Learned estimates of DFT results for real and hypothetical materials (not simulated directly).

LaZrGa4 (P6/mmm) / ML-r²SCAN / reflectance (550 nm): 49.4 %
CuZnV2O7 (C2), at 300 kelvin / ML-r²SCAN / frequency below which heat is carried (50%): 55.3 cm-1
MgPtF6 (P-31c) / ML-r²SCAN / highest phonon frequency: 672 cm-1
cesium tellurite (Cs2TeO3) (C2/m) / ML-r²SCAN / distance to the next valence band: 0.024 eV